Surrogate-model predictions

Task: estimate the ML-estimated HSE06 result for a complex of the Ni-on-Ge substitution and one Ag atom in place of a host Ge atom at nearest-neighbour separation in quartz-type GeO2 (remark: shallow levels aren't counted).
Answer: thermodynamic charge transition level (+1/0) from the valence band 0.89 eV

Q: What does ML-HSE06 give for Fe on Sn's site next to Li on Sn's site in rutile SnO2 (remark: shallow levels aren't counted)?
A: The position of the 0/-1 level above the VBM is 1.08 eV.

Task: estimate the surrogate HSE06 result for a nitrogen atom occupying an oxygen site beside molybdenum in place of one yttrium atom in cubic Y2O3 [Ia-3] (remark: shallow levels aren't counted).
Answer: transition level above valence band (+4/+2) 1.02 eV

Task: estimate the ML-predicted HSE06 result for Li at an interstitial site as a nearest neighbour of Se substituting for O in α-quartz SiO2 [P3221] (remark: shallow levels aren't counted).
Answer: position of the +1/-1 level above the VBM 6.2 eV